According to ML-r2SCAN meta-GGA, SiO2/HfO2 (amorphous, oxide dipole layer with Eu/Pm = 50/50) (remark: a learned potential made the glass; this method failed a lab check; the HfO2 is largely crystalline) has a shift in threshold voltage of -0.49 V.
According to ML-r2SCAN meta-GGA, SiO2/HfO2 (amorphous, oxide dipole layer with Be/U = 75/25) (remark: a learned potential made the glass; this method failed a lab check; the HfO2 is largely crystalline) has a shift in threshold voltage of 0.04 V.
At the ML-r2SCAN meta-GGA level, a-SiO2/(Hg,Zr)Ox/a-HfO2 (interlayer with Hg:Zr = 50:50 and 3.6×10¹⁴ cations cm⁻²) (remark: a learned potential made the glass; this method failed a lab check; the HfO2 is largely crystalline) shows a shift in threshold voltage of -0.56 V.
At the ML-r2SCAN meta-GGA level, a-SiO2/(Tl,Lu)Ox/a-HfO2 (interlayer with Tl:Lu = 50:50 and 10.9×10¹⁴ cations cm⁻²) (remark: a learned potential made the glass; this method failed a lab check; the HfO2 is largely crystalline) shows a shift in threshold voltage of -0.74 V.